CaCu3Os4O12 in Im-3, neutral Cu vacancy, Cu-rich
functional: ML-r²SCAN
variation of the total magnetic moment: 2.6 Bohr magnetons

YPAu₂ in P4/mmm
functional: ML-r²SCAN
speed of sound (transverse waves): 1.7 km/s